VNiGa (space group F$\bar{4}$3m), (1 0 0) face, from the bulk band edges / ML-DFT-r2SCAN / ionization potential 4.53 eV
ScCu$_{2}$Ga–AlGaSb$_{2}$(001) interface / ML-DFT-r2SCAN / interface energy 0.28 J/m²
monolayer MoS$_{2}$–Zr$_{0.9}$Sc$_{0.1}$O$_{1.95}$ interface / ML-r2SCAN with hybrid band edges (remark: a learned potential made the glass; this method failed a lab check) / electron barrier 1.94 eV
Ti$_{5}$WSn$_{2}$ (space group I4/mmm), (1 1 4) face / ML-r2SCAN+rVV10 / work function 4.44 eV
LiSc2CoC4 (space group Immm) / ML-DFT-r2SCAN / plasma frequency 2.28 eV
BaNb2O6 (space group Cm) / ML-DFT-r2SCAN (remark: without LO-TO splitting) / top optical phonon 879 cm⁻¹
MgIr$_{4}$In$_{3}$ (space group Pmmm), (0 0 1) face / ML-DFT-r2SCAN / adsorption energy of CO by r2SCAN -2.40 eV
TiMg$_{7}$B$_{16}$ (space group Pm$\bar{3}$m) / ML-r2SCAN, quasi-harmonic to first order / mean linear thermal expansion at 300 K by r2SCAN 8.2 10⁻⁶/K
SrSn$_{0.75}$Ge$_{0.25}$O$_{3}$–Ba$_{0.5}$Pb$_{0.5}$TiO$_{3}$ heterointerface, coherently strained to (001)-oriented SrTiO$_{3}$ / an ML model of a dielectric-dependent hybrid + SOC (remark: this method failed a lab check) / hole barrier from the first layer into the second -1.57 eV
crystalline CaNbN2–a-HfSiO4 interface / ML-DFT-r2SCAN (remark: a learned potential made the glass; this method failed a lab check) / effective work function 3.74 eV
Sc3GaC3O12 (space group P21), (101) surface / ML-DFT-r2SCAN / surface energy 0.74 J/m²
Pnnm OsSb2(010) on Pmc21 AlGaN2(100) [wurtzite (11-20)] / ML-r2SCAN+rVV10 with HSE06 band edges / valence offset (film less substrate) 1.64 eV